Parameter used for Bi₂Se₂.₄O₀.₆ — ML-estimated forbidden gap: 0.44 electron volts

Parameter used for AgTl₃Se₂ — ML-estimated forbidden gap: 0.9 electron volts

Parameter used for K2Al2SiS6 — ML-estimated forbidden gap: 4.1 electron volts

Parameter used for GaAs₀.₀₁N₀.₉₉ — ML-estimated forbidden gap: 3.2 electron volts

Parameter used for Rb₂GePtSe₄ — ML-estimated forbidden gap: 2.1 electron volts

Parameter used for Cs2SnBr0.09Cl5.91 — ML-estimated forbidden gap: 5.6 electron volts

Parameter used for AgRhSe2 (R-3m) — ML-estimated forbidden gap: 0.47 electron volts

Parameter used for TlSnI3 — ML-estimated forbidden gap: 1.9 electron volts

Parameter used for In0.64Ga0.36P — ML-estimated forbidden gap: 1.8 electron volts

Parameter used for Cs₃Sb₁.₀₂Bi₀.₉₈Cl₉ — ML-estimated forbidden gap: 2.9 electron volts

Parameter used for C₀.₉₇N₀.₀₃ — ML-estimated forbidden gap: 3.0 electron volts

Parameter used for Cd0.1Hg0.9S — ML-estimated forbidden gap: 1.5 electron volts